Surrogate-model predictions

polar orthorhombic HfO2, Mg_Hf-W_Hf complex | ML-estimated HSE06 | binding energy of the complex formed via Mg_Hf(-2) + W_Hf(0) → Mg_Hf–W_Hf(-2) 0.09 eV